Pd with Hg in solid solution (700 K) by ML-r2SCAN => free energy of solute segregation to grain boundaries -0.22 eV
Al0.5625In0.4375As/Ga0.375In0.625P interface on a (110) InP substrate by ML-HSE06 with spin–orbit coupling (remark: this method failed a lab check) => VBO (In0.4375Al0.5625As relative to In0.625Ga0.375P) 0.05 eV
scandium aluminum antimonide (ScAl3Sb4) (P-43m), Al diffusing interstitially, ion charge: 3, path: the easiest by ML-r2SCAN on a learned potential's paths => Em 0.74 eV
tin nickel sulfide (SnNi2S4) (C2/c), (001) facet, from the bulk band edges by ML-HSE06 => ionization potential 5.96 eV
Sr2ZnHfS5 (Cmc21) by ML-r2SCAN => hole effective mass 1.08 m₀
glassy 55PbO–35WO3–10TeO2 (mol%) by ML-r2SCAN+rVV10 (remark: a learned potential made the glass) => mass density (ρ) 7.46 g/cm³
a-Ga0.7La0.3O1.29N0.14/Si gate stack by ML-r2SCAN with hybrid band edges (remark: a learned potential made the glass; this method failed a lab check) => CBO (Ga0.7La0.3O1.29N0.14 relative to Si) 0.53 eV
ordered Ba3ScIn0.5Ga0.5Sb4 (010) surface (Cc) by ML-r2SCAN+rVV10 => ionization potential 3.55 eV
monolayer Bi2Se3 on Pb(110) by ML-r2SCAN+rVV10 with HSE06 band edges (remark: this method failed a lab check) => Schottky barrier Φn -0.84 eV
Ba7Th(BO3)6 (R-3), temperature: 300 by ML-r2SCAN => average lattice thermal conductivity κL at 300 K without isotope scattering (Boltzmann transport equation, r2SCAN) 0.76 W/(m K)
barium calcium selenide (BaCa2Se3) (P-3m1), substitutional In impurity at the Ca site (In_Ca) by ML-HSE06 (remark: further charges may be stable) => donor level (+1/0) above Ev 1.64 eV
GdCl2F (C2/c) by ML-r2SCAN => ΔEf -3.25 eV atom⁻¹